Estimated by a model fitted to DFT

{"compound": "4H-SiC", "space_group": "P6₃mc", "system": "H–Se defect pair (Hᵢ–Se_Si)", "method": "ML-HSE06", "association energy (> 0 is attractive) for neutral defects [eV]": 1.94}
{"compound": "α-quartz SiO2", "space_group": "P3221", "system": "As on O's site next to interstitial O", "method": "ML-HSE06", "association energy (> 0 is attractive) for As_O⁻ + Oᵢ²⁻ ⇌ (As_O-Oᵢ)³⁻ [eV]": -0.72}
{"compound": "anatase TiO₂", "system": "Si–Sb defect pair (SiTi–SbTi)", "method": "estimated HSE06", "association energy (> 0 is attractive) for EF at midgap [eV]": 0.12}
{"compound": "InGaZnO4", "space_group": "P2/m", "system": "Mg on In's site next to W on In's site, an ordered alloy", "method": "surrogate HSE06", "association energy (> 0 is attractive) for Mg_In⁻ + W_In³⁺ ⇌ (Mg_In-W_In)²⁺ [eV]": 1.13}
{"compound": "HfO2", "space_group": "Pca21", "system": "vacancy of O next to interstitial Cu", "method": "estimated HSE06", "association energy (> 0 is attractive) for EF at midgap [eV]": 0.36}
{"compound": "alpha-Al2O3", "space_group": "R-3c", "system": "Lu on Al's site next to Mg on Al's site", "method": "ML-estimated HSE06", "association energy (> 0 is attractive) for Lu_Al⁰ + Mg_Al⁰ ⇌ (Lu_Al-Mg_Al)⁰ [eV]": 0.38}
{"compound": "zinc-blende AlAs", "space_group": "F-43m", "system": "Sb on Al's site next to interstitial As", "method": "estimated HSE06", "association energy (> 0 is attractive) for neutral defects [eV]": 1.09}
{"compound": "rutile SnO2", "space_group": "P42/mnm", "system": "Ca on Sn's site next to Nb on Sn's site", "method": "ML-estimated HSE06", "association energy (> 0 is attractive) for Ca_Sn⁻ + Nb_Sn⁺ ⇌ (Ca_Sn-Nb_Sn)⁰ [eV]": 1.06}